Values estimated by a neural network for real and hypothetical materials (not calculations):

AuTiSc3F5 [No. 12] / ML-r²SCAN / G 25.4 GPa
Sn2GaCa (151) [No. 63] / ML-r²SCAN / E_vac − EF 3.78 eV
Y4GeSe3 [No. 139], (Ge_Y + Y_Ge) defect complex, charge: 0 / ML-r²SCAN / formation energy of a close antisite pair 8.72 eV
TaLiO2 [No. 194], Cl at the O position (Cl_O), in the growth that favours it most / ML-r2SCAN with HSE06 band edges (remark: further charges may be stable) / E_form (EF at midgap) 3.99 eV
thallium in iridium at 450 K / ML-r²SCAN / GB segregation free energy -1.17 eV
Cu2LiKGeS4 [No. 13] / ML-HSE06 with spin-orbit coupling where it matters, over all directions / conduction-band effective mass 0.47 m_0
CuSr8Sb5 [No. 82] / ML-HSE / predicted energy gap 1.33 eV
Ga9Al8Nb3La8 [No. 65] / ML-r²SCAN / predicted energy gap 0.00 eV